Output of a DFT surrogate for known or invented materials

We ran an ML model of a dielectric-dependent hybrid + spin-orbit coupling on the junction between NaSbO3 and PbSnO3, coherently strained to (001)-oriented KTaO3 (remark: this method failed a lab check) and found that its electron barrier from the first layer into the second is 1.45 eV. We ran ML-DFT-r2SCAN on the (110) CaPd2Sc surface (space group #225) and found that its surface energy is 0.93 J/m2.